Rough figures, taken from calculations and perturbed at random

## monoclinic ZrO2, Ti replacing a Zr atom beside Sc on the Zr site
approximate HSE06 results
remark: the host may rearrange around Sc_Zr–Ti_Zr(+1); the host may rearrange around Sc_Zr–Ti_Zr(+2)
+2/+1 ionization level above the VBM: 0.53 eV

## wurtzite ZnO, Mg_Zn-V_Zn pair
approximate HSE06 results
-1/-2 charge-state transition energy above the VBM: 0.63 eV

## cubic Y2O3 in Ia-3, N_O-H_i complex
approximate HSE06 results
transition level above valence band (+4/+3): 1.78 eV

## 4H-SiC, Be replacing a Si atom next to Ge on the Si site
approximate HSE06 results
transition level above valence band (-1/-2): 1.21 eV

## crystalline InGaZnO4, with Ga and Zn ordered in rows, H_i interstitial beside a vacancy on the In site
approximate HSE06 results
remark: the host may rearrange around v_In–H_i(+1)
transition level for +1/-1 relative to the VBM: 0.9 eV

## β-Si3N4, O on N's site next to a vacancy of N
approximate HSE06 results
remark: O_N–v_N(-2) has rearranged away from the named sites
position of the -1/-2 level above the VBM: 3.93 eV

## ZB GaAs, Be_Ga-Cu_Ga complex
approximate HSE06 results
transition level above valence band (-2/-3): 0.37 eV

## corundum (Al2O3), Ge_Al-Zn_Al complex
approximate HSE06 results
ε(0/-2) − E_V: 5.88 eV

## wurtzite AlN, complex of a single Hf atom replacing Al and the Al vacancy at nearest-neighbour separation
approximate HSE06 results
location of ε(-1/-2) above the valence band edge: 2.27 eV

## monoclinic HfO2, substitutional N on the O site and substitutional C on the O site on neighbouring sites
approximate HSE06 results
remark: C_O–N_O(+7) may not be converged; the host may rearrange around C_O–N_O(+5); a level of C_O–N_O may be missing
thermodynamic +7/+5 level above the valence band: -0.04 eV

## Hf0.5Zr0.5O2 in hafnia's polar orthorhombic form, with Hf and Zr in alternate (001) planes, Ti_Hf-Y_Hf pair
approximate HSE06 results
-2/-3 charge-state transition energy above the VBM: 5.23 eV

## bulk 2H-MoS2, single P atom replacing S next to P on the S sublattice
approximate HSE06 results
remark: P_S–P_S(-1) has its parts in two layers; P_S–P_S(-2) has its parts in two layers
transition level above valence band (-1/-2): -0.08 eV

## alpha-quartz GeO2 in P3121, vacancy left by a missing O atom and a vacancy on the O sublattice side by side
approximate HSE06 results
remark: v_O–v_O(+4) may not be converged; v_O–v_O(+2) may not be converged
ε(+4/+2) above the valence band maximum: 2.14 eV